Within ML-r2SCAN and r2SCAN+rVV10, orthorhombic Sr3H5Br (Cmcm, #63) is found to have an ε_inf of 3.7.
monoclinic La2BiNiO6 (P21/c, #14) was studied in ML-r2SCAN+U, where its ħω_p equals 1.3 eV.
Within ML-r2SCAN+rVV10, V3S2 (Aem2) is found to have an enthalpy of formation of -0.9 eV/atom.
a (110)-oriented pyrochlore Nd2Ti2O7 surface was studied in ML-DFT-r2SCAN, where its E_surf equals 1.2 J/m^2.